Estimates, from a fitted model

For each compound: ML-estimated E_g [electron-volts]; ML-estimated elastic modulus [GPa]; ML-estimated optical dielectric constant
La$_{1.7}$CoBi$_{0.3}$IrO$_6$: 0.38 121 6.5
Rb2VCuSe4: 1.42 23.8 5.3
S7As6: 2.48 18.2 6.3
Sc$_{0.07}$Al$_{0.93}$N: 5.75 279 4.31
Ba$_8$Pb$_4$S$_{15}$: 1.86 43.6 6.1
Ag$_2$CdO$_2$: 1.74 57 6.2
Ga4SbN3: 0.95 164 8.0
Pr2SnO5: 4.07 154 4.09
Cs2Tl2Cl6: 2.46 20.8 3.70
Zn$_{0.29}$Co$_{0.71}$S (No. 186): 1.70 90 7.8
In$_{0.6}$Bi$_{1.4}$O$_3$: 2.73 99 5.5
Rb$_2$HfHF$_7$: 9.29 30.1 1.97
KAl3V2Se10: 1.27 30.7 6.1
Be$_3$Sn$_2$Ag$_2$O$_8$: 2.87 142 3.74
Mg$_{12}$Ti$_{17}$(Ga$_4$O$_{29}$)$_2$: 3.64 218 4.22
Sn$_{0.09}$Ca$_{0.91}$Se: 3.16 80 5.6
NaAlCdO$_3$: 3.94 92 2.94
Mg$_2$BiVO$_6$: 2.94 108 3.86
SmYPdS$_4$: 1.23 95 8.5
In1.8Zn0.2O3: 3.54 164 3.94
TiSeO (No. 129): 0.50 75 10.6
FeI$_3$ (No. 148): 2.41 20.9 6.2
TbRbOS: 4.08 91 4.01
SrMg$_{0.22}$Zn$_{1.78}$N$_2$: 1.76 178 6.2